crystal, symmetry, case, functional, change in net spin moment caused by a single vacancy [μB]
CuWS4, P-1, neutral S vacancy, ML-r2SCAN+U, 0.004
CoPt2Rh, R-3m, neutral Co vacancy, ML-r²SCAN, -1.407